Values estimated by a neural network for materials that may not exist (not calculations).

We ran ML-DFT-r2SCAN on amorphous SiO2/HfO2 with an oxide layer of 75% U and 25% Sr (remark: a learned potential made the glass; this method failed a lab check; the HfO2 is largely crystalline) and found that its ΔVth is -0.35 V.